Machine-learning estimates, not calculations

Calculations on Ti3Al(10-10) [P63/mmc]/TaN(10-10) [P-6m2] with estimated r2SCAN+rVV10 yield a work of separation of 3.81 J/m².
With estimated r2SCAN+rVV10, we obtain for Mo3Ga(110) [Pm-3n]/AlAsO4(01-12) [P3121] (remark: this method failed a lab check: work of separation) a work of separation of 2.64 J/m².
Calculations on the Ni(001)/Ta2O5(110) interface with estimated r2SCAN+rVV10 (remark: this method failed a lab check: a work of adhesion's change between two substrates) yield a work of separation of 1.47 J/m².
Calculations on V3Si(110) [Pm-3n]/Co(100) [Fm-3m] with estimated r2SCAN+rVV10 yield a work of separation of 4.75 J/m².
Calculations on ZrSiSe(001) [P4/nmm]/LaNi2(100) [Fd-3m] with estimated r2SCAN+rVV10 yield a work of separation of 1.44 J/m².
With estimated r2SCAN+rVV10, we obtain for FeP2(010) [Pnnm]/MgF2(110) [P42/mnm] a work of separation of 0.33 J/m².
With estimated r2SCAN+rVV10, we obtain for LaPd3(110) [Pm-3m]/MoS2(0001) [R3m] (remark: this method failed a lab check: work of separation) a work of separation of 1.31 J/m².
With estimated r2SCAN+rVV10, we obtain for NbIr(110) [P4/mmm]/Co2AlSi2(0001) [P-3m1] a work of separation of 4.27 J/m².